Bi4O18Si5Sn (Pm) / ML-DFT (r2SCAN) / mh 3.1 m0
Br48K14Rb2Ru7Zr (Imm2) / ML-r2SCAN+rVV10 / mh 8 m0
N4WZn3 (I-42m) / ML-DFT (r2SCAN) / mh 1.2 m0
Lu3O8Ta (Pc) / ML-DFT (r2SCAN) / mh 4 m0